Q: What does ML-HSE06 with spin–orbit coupling give for InxGa1−xSb (x = 0.3125)/HgxCd1−xSe (x = 0.3125), coherently strained to (110)-oriented InAs0.8125Sb0.1875 (remark: this method failed a lab check)?
A: The ΔE_v (first layer relative to the second layer) is 1.22 eV.